LuGeSe2O (P1) by ML-r²SCAN shifted to the HSE06 gap => birefringence value (Δn) at λ = 589 nm 0.56
Sm3NiGaO7 (P6_3) by ML-DFT-r2SCAN (remark: 4f levels left out) => predicted change in band gap per unit volumetric strain 0.99 eV
TiN(001) on Al2O3(11−20) (corundum structure) by ML-r²SCAN+rVV10 (remark: this method failed a lab check) => contact angle (CA) 113 degrees
Bi2Ge2O7 (C2/c), (11-1) surface, from the bulk band edges by ML-DFT-HSE06 => EA 3.14 eV
Co(NH3)2C2O4 (C2/c) by ML-r²SCAN+U+rVV10 => hole density-of-states effective mass 11.7 m₀
YPd8P2 (C2/m) by ML-DFT-r2SCAN => C33 214 GPa
Sr3Ga2O6(041) (Cmce), from the bulk band edges by ML-DFT-HSE06 => EA 1.41 eV
amorphous Si92Mg8 oxynitride with 40% N by ML-r²SCAN+rVV10 (remark: a learned potential made the glass) => average coordination number of the cations 4.04
K2MgOF5 (I4mm) by ML-r²SCAN+U shifted to the HSE06 gap => Abbe number Vd 17.7
CaAlZn8Ni4 (P-1) by ML-DFT-r2SCAN => imaginary part of the dielectric function at 633 nm 18.8
Mn3Nb3Ni5As6 (P2/c) by ML-DFT-r2SCAN => total DOS at the Fermi energy calculated with SOC 0.391 per eV per atom
BaZnMoRhF12 (P1) by ML-r²SCAN+U => Debye temperature θD from the average phonon frequency 528 K
MoPd6Ga (P4/mmm) by ML-r²SCAN+rVV10 => magnetization M 0.001 μB/atom
Er2CuGe6 (P4332) by ML-DFT-r2SCAN => vm 2.69 km s⁻¹
ZnBe2S3(33-1) (Cc), from the bulk band edges by ML-DFT-r2SCAN => EA 3.00 eV
ZrNb3In2N2 (P3m1) by ML-DFT-r2SCAN => imaginary part of the dielectric function at 633 nm 21.1
Zr2AsS2 (R-3m) by ML-r²SCAN+rVV10 => absorption cross section per unit volume of a small sphere in water from 400 to 700 nm 13.7 μm²/μm³
Ag5InF8 (I-4) by ML-DFT-r2SCAN => energy distance from the lowest conduction band to the next 3.96 eV
ClCr4Ru (P4/mmm) by ML-DFT-r2SCAN => absorption cross section per unit volume of a small sphere in water from 400 to 700 nm 10.7 μm²/μm³
InSi2Sn2P4Ir6 (I4/mmm) by ML-DFT-r2SCAN => interband contribution to ε2 at 0.75 eV 22.4
AlSiS3 (P-31m) by ML-DFT-HSE06 => refr. index 2.36
MgAu6Zn5 (Cmmm) by ML-DFT-r2SCAN => width of the photon-energy range with hyperbolic dispersion 0.000 eV
Hf2H3ON5 (P2_1/m) by ML-r²SCAN+rVV10 shifted to the HSE06 gap => refractive index along the c axis at 589 nm 2.24
Si10H16Li4P2O10 (P-1) by ML-r²SCAN and r²SCAN+rVV10 => refr. index 1.641